Machine-learning estimates (not calculations)

With ML-HSE06 with spin–orbit coupling, we obtain for the CdS/AlGaSb (Al fraction 0.1875) heterojunction (substrate: InP0.5Sb0.5(001)) (remark: this method failed a lab check) a VBM of CdS relative to Al0.1875Ga0.8125Sb of -1.7 eV.
With ML-HSE06 with spin–orbit coupling, we obtain for the Hg0.5Cd0.3125Mg0.1875Se/InAlAs (In fraction 0.3125) heterojunction (substrate: GaSb(001)) (remark: this method failed a lab check) a VBM of Hg0.5Cd0.3125Mg0.1875Se relative to In0.3125Al0.6875As of -0.5 eV.
Calculations on the InAlSb (In fraction 0.875)/InGaSb (In fraction 0.125) heterojunction (substrate: In0.625Ga0.375Sb(001)) with ML-HSE06 with spin–orbit coupling (remark: this method failed a lab check) yield a VBM of In0.875Al0.125Sb relative to In0.125Ga0.875Sb of -0.1 eV.
With ML-HSE06 with spin–orbit coupling, we obtain for the InP/In0.5Al0.1875Ga0.3125As heterojunction (substrate: AlAs(001)) (remark: this method failed a lab check) a VBM of InP relative to In0.5Al0.1875Ga0.3125As of -0.4 eV.